A fitted model's guesses for possibly hypothetical materials (not first-principles results).

ML-r²SCAN + SOC run on C12H16ClN5O2S (No. 2) finished: energy separation of the spin-split valence bands = 0.00 meV
ML-r²SCAN + SOC run on Cd3GeBr8 (No. 5) finished: energy separation of the spin-split valence bands = 13.83 meV
ML-r²SCAN + SOC run on cesium tantalum fluoride Cs2TaF7 (No. 15) finished: energy separation of the spin-split valence bands = 0.00 meV
ML-r²SCAN + SOC run on Ca3CeB2RhO11 (No. 148) finished: energy separation of the spin-split valence bands = 0.00 meV
ML-r²SCAN + SOC run on SrPbSiS4 (P21/m) finished: energy separation of the spin-split valence bands = 0.00 meV
ML-r²SCAN + SOC run on dysprosium tin fluoride DySnF7 (No. 14) finished: energy separation of the spin-split valence bands = 0.00 meV
ML-r²SCAN + SOC run on Ag2HgIBr3 (No. 8) finished: energy separation of the spin-split valence bands = 9.78 meV
ML-r²SCAN + SOC run on Sc3Ag3As4 (I-43d) finished: energy separation of the spin-split valence bands = 1.73 meV
ML-r²SCAN + SOC run on silver scandium sulfide AgScS2 (No. 160) finished: energy separation of the spin-split valence bands = 0.20 meV
ML-r²SCAN + SOC run on Rb2Ba2Mg4HgF16 (Cm) finished: energy separation of the spin-split valence bands = 3.28 meV
ML-r²SCAN + SOC run on calcium nickel iron hydride CaNi2FeH8 (No. 164) finished: energy separation of the spin-split valence bands = 0.00 meV
ML-r²SCAN + SOC run on C13H14AuO5 (No. 2) finished: energy separation of the spin-split valence bands = 0.00 meV